Estimated by a model fitted to DFT

1. 4H-SiC [P63mc], Al at a site normally held by Si adjacent to the Bi_C substitutional defect: ML-estimated HSE06 energy lowering upon pairing, Al_Si(-1) + Bi_C(+1) → Al_Si–Bi_C(0) 0.77 eV